Neural-network predictions

Calculations on FePt₂S₄ (space group Imma) with ML-DFT-HSE06 yield an estimated bandgap of 0.0 eV. With ML-DFT-HSE06, we obtain for CuLaPBr (space group R-3m) an estimated bandgap of 1.4 eV. With ML-GW (G₀W₀@r²SCAN), we obtain for Ga₂Hg₂Te₂S₃ (space group R3) an estimated bandgap of 1.8 eV. Calculations on Ba₃Li₂Ge₂Te₄Se₂ (space group R-3m) with ML-DFT-HSE06 yield an estimated bandgap of 1.8 eV. With ML-DFT-HSE06, we obtain for Au₆LuTi (space group P4/mmm) an estimated bandgap of 0.0 eV. With ML-HSE06+D3, we obtain for ZnInGaSnAs4 (space group I-4) an estimated bandgap of 0.8 eV. Calculations on SnPtGdLi (space group P2₁/c) with ML-DFT-HSE06 yield an estimated bandgap of 0.1 eV. Calculations on NiNb₂Se₄ (space group P-3m1) with ML-DFT-HSE06 yield an estimated bandgap of 0.0 eV.